# A fitted model's guesses for known or invented materials (not first-principles results)

We ran ML-DFT (r2SCAN) on Al4 As3 Sb1 [No. 1] and found that its electronic band gap at the r2SCAN level without SOC is 1.36 eV.

We ran ML-DFT (r2SCAN) on KAg2BN2 [I4/mmm] and found that its electronic band gap at the r2SCAN level without SOC is 1.62 eV.

We ran ML-DFT (r2SCAN) on Co2 O5 Ra2 [No. 62] and found that its electronic band gap at the r2SCAN level without SOC is 1.12 eV.

When Rb1 S4 Tl1 U1 [No. 63] is calculated with ML-DFT (r2SCAN), the electronic band gap at the r2SCAN level without SOC is 0.73 eV.

When Cl2 Hg1 O2 Sr2 [No. 12] is calculated with ML-DFT (r2SCAN), the electronic band gap at the r2SCAN level without SOC is 3.96 eV.

When Bi1 La1 O6 Sc2 [No. 15] is calculated with ML-DFT (r2SCAN), the electronic band gap at the r2SCAN level without SOC is 3.34 eV.

When C36H16F10O2 [P-1] is calculated with ML-DFT (r2SCAN), the electronic band gap at the r2SCAN level without SOC is 1.80 eV.

We ran ML-DFT (r2SCAN) on Ca1 F12 K2 Pd2 [No. 7] and found that its electronic band gap at the r2SCAN level without SOC is 2.36 eV.

We ran ML-DFT (r2SCAN) on Cd1 Cu2 F2 Se2 Sn1 [No. 5] and found that its electronic band gap at the r2SCAN level without SOC is 0.72 eV.

When C$_{10}$H$_8$Br$_2$CdBi$_2$ [No. 15] is calculated with ML-DFT (r2SCAN), the electronic band gap at the r2SCAN level without SOC is 2.37 eV.

We ran ML-DFT (r2SCAN) on Ag3 Br1 S3 Te1 [No. 160] and found that its electronic band gap at the r2SCAN level without SOC is 1.41 eV.

We ran ML-DFT (r2SCAN) on BaH2F4 [C2/c] and found that its electronic band gap at the r2SCAN level without SOC is 8.17 eV.

When Br1 Ca1 H1 Se1 [No. 186] is calculated with ML-DFT (r2SCAN), the electronic band gap at the r2SCAN level without SOC is 4.04 eV.

When TlH3Cl6 [R-3] is calculated with ML-DFT (r2SCAN), the electronic band gap at the r2SCAN level without SOC is 2.33 eV.

We ran ML-DFT (r2SCAN) on Sc2HgS4 [C2/m] and found that its electronic band gap at the r2SCAN level without SOC is 1.54 eV.

When Bi1 Ca6 Co2 La1 O12 [No. 167] is calculated with ML-DFT (r2SCAN), the electronic band gap at the r2SCAN level without SOC is 1.26 eV.

When Au3 O17 P3 Ta2 [No. 121] is calculated with ML-DFT (r2SCAN), the electronic band gap at the r2SCAN level without SOC is 1.94 eV.

When O8 Pa2 Te1 [No. 12] is calculated with ML-DFT (r2SCAN), the electronic band gap at the r2SCAN level without SOC is 2.69 eV.

We ran ML-DFT (r2SCAN) on I2 O5 Sb4 [No. 4] and found that its electronic band gap at the r2SCAN level without SOC is 2.52 eV.

We ran ML-DFT (r2SCAN) on Ga2 Mg2 N8 Ra7 [No. 140] and found that its electronic band gap at the r2SCAN level without SOC is 0.73 eV.

When Hf2 O15 Pb5 Zr3 [No. 35] is calculated with ML-DFT (r2SCAN), the electronic band gap at the r2SCAN level without SOC is 2.94 eV.

We ran ML-DFT (r2SCAN) on BaCHF$_2$ [No. 147] and found that its electronic band gap at the r2SCAN level without SOC is 3.94 eV.

We ran ML-DFT (r2SCAN) on Ba1 F8 K2 Th1 [No. 119] and found that its electronic band gap at the r2SCAN level without SOC is 7.57 eV.

We ran ML-DFT (r2SCAN) on As1 Ba1 Cu1 S4 [No. 11] and found that its electronic band gap at the r2SCAN level without SOC is 1.12 eV.

We ran ML-DFT (r2SCAN) on Cu1 La3 S5 [No. 185] and found that its electronic band gap at the r2SCAN level without SOC is 1.45 eV.

We ran ML-DFT (r2SCAN) on Ag1 F6 In1 Pb1 [No. 102] and found that its electronic band gap at the r2SCAN level without SOC is 3.40 eV.

We ran ML-DFT (r2SCAN) on Nb2 O7 Si1 [No. 4] and found that its electronic band gap at the r2SCAN level without SOC is 3.24 eV.

When Ba1 Ga2 In2 O8 Sr1 [No. 4] is calculated with ML-DFT (r2SCAN), the electronic band gap at the r2SCAN level without SOC is 2.61 eV.

We ran ML-DFT (r2SCAN) on Br1 Cs1 F2 [No. 166] and found that its electronic band gap at the r2SCAN level without SOC is 3.60 eV.

We ran ML-DFT (r2SCAN) on Ga1 Nd1 O3 [No. 167] (remark: 4f levels left out) and found that its electronic band gap at the r2SCAN level without SOC is 4.73 eV.

We ran ML-DFT (r2SCAN) on LiAlO2 [P21/c] and found that its electronic band gap at the r2SCAN level without SOC is 5.43 eV.

We ran ML-DFT (r2SCAN) on Bi1 Ga1 O6 W1 [No. 102] and found that its electronic band gap at the r2SCAN level without SOC is 2.21 eV.